c-BN (110) contacted by ScRh3 by ML-r²SCAN with HSE06 band edges (remark: this method failed a lab check) => electron barrier 2.96 eV
a-SiO2/a-HfO2 (oxide layer: 50% Sc + 50% Yb) by ML-r2SCAN (remark: a learned potential made the glass; this method failed a lab check; the HfO2 is largely crystalline) => threshold shift -0.179 V
Ca2Al4Si2NiS14 (P21/c) by ML-r2SCAN => predicted band gap 0.82 eV
amorphous Ge–As–Te–Se (16 at.% Ge, 26 at.% As, 12 at.% Te and 46 at.% Se) by ML-r²SCAN+D3 (remark: a learned potential made the glass) => formation energy -0.05 eV/atom
monolayer MoSSe (S side down) on Au(110) by ML-r²SCAN+rVV10 => unrelaxed work of separation 0.83 J/m²
amorphous BTiNaZnOx (B:Ti:Na:Zn = 47:28:18:7) by ML-r²SCAN+rVV10 (remark: a learned potential made the glass) => formation energy -2.69 eV/atom
ZrAu8 (I4/mmm, no. 139) by ML-r2SCAN => predicted band gap 0.00 eV
BaTiO3/K0.5Ag0.5Ta0.75Sb0.25O3 on Ba0.5Pb0.5TiO3(001) by an ML model of a dielectric-dependent hybrid + SOC (remark: this method failed a lab check) => hole barrier from the first layer into the second 0.35 eV
Ca5ZnO6(1 0 -2) (C2/m, no. 12), from the bulk band edges by ML-HSE06 => ionization potential 5.15 eV
Ti6NiBi2 (P-62m, no. 189) by ML-r2SCAN (remark: without LO-TO splitting) => top optical phonon 281 cm⁻¹
amorphous Si-Al-O-N (cation ratio Si:Al = 83:17, N/(N+O) = 0.5) by ML-r²SCAN with HSE06's shift (remark: a learned potential made the glass; this method failed a lab check) => predicted Tauc gap 5.21 eV
AgGa2AsS2 (I-4m2, no. 119), S antisite on the As site, Δμ at the growth limit of lowest defect ΔHf by ML-r²SCAN+rVV10 with HSE06 band edges (remark: further charges may be stable) => formation energy with Fermi level in mid gap 0.28 eV
MnTiO3 (R3c) by ML-r²SCAN+U (remark: without LO-TO splitting) => top optical phonon 742 cm⁻¹
GaAs1−xPx (x = 0.25)/Zn0.8125Cd0.1875S0.3125Se0.6875 heterojunction grown on GaAs(001) by ML-HSE06 + SOC (remark: this method failed a lab check) => electron barrier from the first layer into the second -0.18 eV
α-AlH3 by ML-r2SCAN => static permittivity 9.3
amorphous LaTaOx (La:Ta = 55:45) by ML-r²SCAN+rVV10 (remark: a learned potential made the glass) => formation energy -3.49 eV/atom